# Machine-learning estimates for known or invented materials (not simulated directly)

ML-r2SCAN+rVV10 run on Bi₆UO₁₂ (R3̄) finished: net magnetization = 0.00 μB/atom
ML-DFT (LDA) run on Ta₇Si₅Al₆S (P4₂nm) finished: net magnetization = 0.00 μB/atom
ML-DFT-r2SCAN run on HfThAlSN5 (I-4m2) finished: net magnetization = 0.00 μB/atom
ML-DFT-r2SCAN run on MnAgAuAl (F-43m) finished: net magnetization = 1.07 μB/atom
ML-r2SCAN+U run on Cd₂Al₃RhSe₈ (R3̄m) finished: net magnetization = 0.00 μB/atom
ML-DFT-r2SCAN run on MgGa₂₄Al₇ (Imm2) finished: net magnetization = 0.00 μB/atom
ML-DFT-r2SCAN run on TiMn4Pt4Al4 (P4/nmm) finished: net magnetization = 0.00 μB/atom
ML-r2SCAN+rVV10 run on Cs9K6Ga5Sb10 (C2/m) finished: net magnetization = 0.00 μB/atom
ML-r2SCAN+U run on NaBiNp2O4 (P1) finished: net magnetization = 0.12 μB/atom
ML-DFT-r2SCAN run on Eu₅Ta₂Ge₃O₁₅F₄ (P4mm) finished: net magnetization = 1.03 μB/atom
ML-DFT-r2SCAN run on Hf₂Ni₂H₅ (Amm2) finished: net magnetization = 0.00 μB/atom
ML-DFT-r2SCAN run on Lu₂Ta₇Ti₇N₁₂O₄ (P4/mmm) finished: net magnetization = 0.00 μB/atom
ML-DFT-r2SCAN run on Sc2Pt4AlGe (Amm2) finished: net magnetization = 0.00 μB/atom
ML-DFT-PBEsol run on TaIrAl (Cmcm) finished: net magnetization = 0.00 μB/atom
ML-DFT-r2SCAN run on CaAuS (F4̄3m) finished: net magnetization = 0.00 μB/atom
ML-DFT-r2SCAN run on ZnCu₃H₆Cl₂O₆ (R3̄m) finished: net magnetization = 0.00 μB/atom